Machine-learning estimates, not calculations

When the P_{Ga}–Va_{Ga} pair in beta-gallia (space group No. 12) is calculated with ML-estimated HSE (remark: shallow levels aren't counted), the transition level above valence band (0/-1) is 1.6 eV.

When Al on Ti's site next to Sn on Ti's site in rutile TiO2 (space group P42/mnm) is calculated with ML-estimated HSE, the binding energy (positive if they attract) (Al_Ti(+1) + Sn_Ti(0) → Al_Ti–Sn_Ti(+1)) is 0.04 eV.

When Sc migration by the interstitial mechanism in Cu2O (space group Pn-3m) (cuprite, charge +3) is calculated with surrogate r²SCAN, the migration barrier is 0.62 eV.

We ran ML-predicted HSE on the Be_{i}–F_{i} pair in silicon-I and found that its binding energy (positive if they attract) (Be_i(0) + F_i(-1) → Be_i–F_i(-1)) is 0.75 eV.

When the Fe_{Be}–Sc_{Be} pair in α-beryllia is calculated with ML-predicted HSE, the binding energy (positive if they attract) (between neutral defects) is 1.8 eV.

We ran ML-estimated HSE on Mo on Zn's site next to Si on Se's site in zinc-blende ZnSe (space group F-43m) (remark: shallow levels aren't counted) and found that its transition level above valence band (+2/+1) is 0.2 eV.

When the F_{C}–C_{i} pair in 4H-silicon carbide is calculated with surrogate HSE, the binding energy (positive if they attract) (F_C(+1) + C_i(-2) → F_C–C_i(-1)) is 4.81 eV.

We ran ML-predicted HSE on the As_{Ga}–Zr_{Ga} pair in zinc blende gallium(III) arsenide (remark: shallow levels aren't counted) and found that its transition level above valence band (+2/+1) is 0.43 eV.

When the B_{Zr}–Ge_{Zr} pair in monoclinic zirconium oxide (space group No. 14) is calculated with estimated HSE (remark: shallow levels aren't counted), the transition level above valence band (+1/0) is 0.89 eV.

When Ge on Mo's site next to interstitial H in 2H-MoS2 (space group P63/mmc) is calculated with ML-estimated HSE, the binding energy (positive if they attract) (Ge_Mo(-2) + H_i(+1) → Ge_Mo–H_i(-1)) is 1.57 eV.

We ran estimated HSE on the Bi_{Si}–Sb_{Si} pair in zinc blende Si0.5Ge0.5 (an ordered alloy) (remark: shallow levels aren't counted) and found that its transition level below conduction band (+2/0) is 0.34 eV.

We ran ML-HSE on the Al_{W}–Mn_{W} pair in tungstenite (tungsten disulphide) (space group No. 194) and found that its binding energy (positive if they attract) (Al_W(-1) + Mn_W(+1) → Al_W–Mn_W(0)) is 0.5 eV.

We ran ML-r²SCAN on interstitial arsenic (As_{i}) diffusion in rhombohedral yttrium oxyfluoride (space group No. 166) (q = -1) and found that its migration barrier is 1.16 eV.

When the Te_{N}–Va_{N} pair in sinoite (disilicon dinitride oxide) is calculated with estimated HSE (remark: shallow levels aren't counted), the transition level below conduction band (-1/-2) is 0.99 eV.

We ran ML-HSE on the Nb_{Si}–Va_{Si} pair in β-silicon nitride and found that its binding energy (positive if they attract) (Nb_Si(0) + v_Si(-4) → Nb_Si–v_Si(-4)) is 1.47 eV.

When Ca migration by the interstitial mechanism in ZrSiO4 (space group I41/amd) (zircon-type, charge +2) is calculated with ML-predicted r²SCAN, the migration barrier is 0.22 eV.